# Values estimated by a neural network for materials that may not exist (not calculations)

Calculations on Ge in Cu at 550 K with ML-DFT-r2SCAN yield a free energy of segregation to grain boundaries of -0.39 eV.

With ML-DFT-r2SCAN, we obtain for Li in the Cu matrix (T = 900 K) a free energy of segregation to grain boundaries of -0.23 eV.

With ML-DFT-r2SCAN, we obtain for Fe in the W matrix (T = 700 K) a free energy of segregation to grain boundaries of -0.90 eV.

With ML-DFT-r2SCAN, we obtain for P in the Pt matrix (T = 850 K) a free energy of segregation to grain boundaries of -1.38 eV.

With ML-DFT-r2SCAN, we obtain for N in the Ni matrix (T = 400 K) a free energy of segregation to grain boundaries of -0.93 eV.

With ML-DFT-r2SCAN, we obtain for Pt in the Ti matrix (T = 800 K) a free energy of segregation to grain boundaries of -0.42 eV.

With ML-DFT-r2SCAN, we obtain for Sb in the Cu matrix (T = 800 K) a free energy of segregation to grain boundaries of -0.71 eV.

With ML-DFT-r2SCAN, we obtain for Br in Co at 400 K a free energy of segregation to grain boundaries of -1.27 eV.

With ML-DFT-r2SCAN, we obtain for Hf in the Al matrix (T = 700 K) a free energy of segregation to grain boundaries of -0.33 eV.

Calculations on Nb in the Ru matrix (T = 600 K) with ML-DFT-r2SCAN yield a free energy of segregation to grain boundaries of -0.32 eV.

With ML-DFT-r2SCAN, we obtain for La in the Pd matrix (T = 600 K) a free energy of segregation to grain boundaries of -0.94 eV.

Calculations on Cr in the Cu matrix (T = 850 K) with ML-DFT-r2SCAN yield a free energy of segregation to grain boundaries of -0.30 eV.

Calculations on Ca in the Al matrix (T = 700 K) with ML-DFT-r2SCAN yield a free energy of segregation to grain boundaries of -1.07 eV.

With ML-DFT-r2SCAN, we obtain for B in the Pd matrix (T = 550 K) a free energy of segregation to grain boundaries of -0.35 eV.

With ML-DFT-r2SCAN, we obtain for Ca in the Cu matrix (T = 500 K) a free energy of segregation to grain boundaries of -1.39 eV.

With ML-DFT-r2SCAN, we obtain for Hg in Pd at 650 K a free energy of segregation to grain boundaries of -0.23 eV.

With ML-DFT-r2SCAN, we obtain for Mg in Ni at 400 K a free energy of segregation to grain boundaries of -0.61 eV.

Calculations on Tl in the Pt matrix (T = 850 K) with ML-DFT-r2SCAN yield a free energy of segregation to grain boundaries of -0.42 eV.

With ML-DFT-r2SCAN, we obtain for Si dissolved in Co (hcp) at 600 K a free energy of segregation to grain boundaries of -0.26 eV.

Calculations on Mn dissolved in Co (hcp) at 650 K with ML-DFT-r2SCAN yield a free energy of segregation to grain boundaries of -0.22 eV.

Calculations on Ba in Co at 400 K with ML-DFT-r2SCAN yield a free energy of segregation to grain boundaries of -2.22 eV.

Calculations on In in the Ti matrix (T = 600 K) with ML-DFT-r2SCAN yield a free energy of segregation to grain boundaries of -0.23 eV.

With ML-DFT-r2SCAN, we obtain for Br in Ni at 750 K a free energy of segregation to grain boundaries of -1.24 eV.

With ML-DFT-r2SCAN, we obtain for Ge dissolved in Co (hcp) at 600 K a free energy of segregation to grain boundaries of -0.29 eV.

With ML-DFT-r2SCAN, we obtain for Sn in the Co matrix (T = 900 K) a free energy of segregation to grain boundaries of -0.63 eV.

With ML-DFT-r2SCAN, we obtain for La in Ta at 450 K a free energy of segregation to grain boundaries of -1.36 eV.

With ML-DFT-r2SCAN, we obtain for Au in the Cu matrix (T = 800 K) a free energy of segregation to grain boundaries of -0.32 eV.

Calculations on Sc in the Cu matrix (T = 500 K) with ML-DFT-r2SCAN yield a free energy of segregation to grain boundaries of -0.84 eV.

With ML-DFT-r2SCAN, we obtain for Tl in the Ni matrix (T = 600 K) a free energy of segregation to grain boundaries of -0.98 eV.

Calculations on Ge in the W matrix (T = 550 K) with ML-DFT-r2SCAN yield a free energy of segregation to grain boundaries of -1.52 eV.

Calculations on Ga in the Ag matrix (T = 600 K) with ML-DFT-r2SCAN yield a free energy of segregation to grain boundaries of -0.19 eV.